Hf2NiPt9 (space group P4/mmm), Ni diffusion via vacancies, path: the easiest
functional: ML-r²SCAN on a learned potential's paths
migration barrier: 1.73 eV

Cu2VTe4 (space group C2/m), (100) surface
functional: ML-r2SCAN
surface energy: 0.17 J/m²

amorphous Al54Y29Te17 oxide
functional: ML-r²SCAN+rVV10
remark: a learned potential made the glass
formation energy: -3.03 eV/atom

LaBi15O24 (space group Pm)
functional: ML-r2SCAN
electronic permittivity by r2SCAN: 5.75

ScWRu2(331) surface (space group Fm-3m)
functional: ML-r²SCAN+rVV10
surface energy: 2.42 J/m²

melt-quenched amorphous As20S12Se12Te56
functional: ML-HSE06
remark: a learned potential made the glass
predicted gap without tail states: 1.43 eV

CuHgOCl (space group Pbam)
functional: ML-HSE06
predicted band gap: 1.68 eV

junction between In0.5625Al0.0625Ga0.375As and Zn0.75Cd0.25S0.625Se0.375 grown on InP(001)
functional: ML-HSE06 with spin–orbit coupling
remark: this method failed a lab check
hole barrier from the first layer into the second: 0.92 eV

DyY3S6 (space group P21/m)
functional: ML-r²SCAN+rVV10
remark: without LO-TO splitting
highest zone-center phonon frequency: 355 cm⁻¹

P2TeO6 (space group P312), (11-22) surface
functional: an ML model of the study of adsorption in HSE06 (starting from r²SCAN's structures)
adsorption energy of H by HSE06: -0.31 eV

amorphous Sb38Si24Se38
functional: ML-r²SCAN+rVV10
remark: a learned potential made the glass
density: 4.52 g/cm³

BaCu2Se2 (space group Fddd)
functional: ML-r2SCAN
mean electron effective mass: 0.245 electron masses

Pb2MnTeO6 (space group Fm-3m)
functional: ML-r²SCAN+U
predicted band gap: 1.76 eV

Li2Si7As6 (space group C2/m)
functional: ML-r²SCAN+rVV10
remark: without LO-TO splitting
highest zone-center phonon frequency: 506 cm⁻¹

MgVAsO6 (space group P-31c), (0001) surface
functional: ML-r2SCAN
surface energy: 0.67 J/m²

HgGa2O4 (space group Pnma), (100) surface, from the bulk band edges
functional: ML-r2SCAN
ionization potential: 6.30 eV